Estimates for ideal, clean interfaces

ML-predicted r2SCAN+rVV10 run on cubic TaN(100)/hexagonal ScB₂(101̄1) stack finished: work of separation W_sep = 2.97 J/m^2
ML-predicted r2SCAN+rVV10 run on hexagonal Ru₂B₃(101̄2)/orthorhombic BaGeO₃(001) stack (remark: this method failed a lab check: work of separation) finished: work of separation W_sep = 1.33 J/m^2
ML-predicted r2SCAN+rVV10 run on orthorhombic CaZrO₃(010)/cubic ZnS(110) stack finished: work of separation W_sep = 1.06 J/m^2
ML-predicted r2SCAN+rVV10 run on P4/mmm TaRu(110) on Cmc21 Ag2GeS3(110) (remark: this method failed a lab check: work of separation) finished: work of separation W_sep = 3.1 J/m^2
ML-predicted r2SCAN+rVV10 run on Pm-3m BaNbO3(110) on Fm-3m Ag(110) finished: work of separation W_sep = 1.19 J/m^2
ML-predicted r2SCAN+rVV10 run on Al-ended aluminium diboride-type AlB₂(0001)/Pb(111) interface (remark: this method has passed no lab check, and failed one on pairs that react) finished: work of separation W_sep = 1.03 J/m^2
ML-predicted r2SCAN+rVV10 run on cubic SrMnO₃(110)/antifluorite Mg₂Si(110) stack finished: work of separation W_sep = 2.03 J/m^2
ML-predicted r2SCAN+rVV10 run on L12 VRh₃(100)/trigonal SiO₂(101̄0) stack (remark: this method failed a lab check: work of separation) finished: work of separation W_sep = 3.02 J/m^2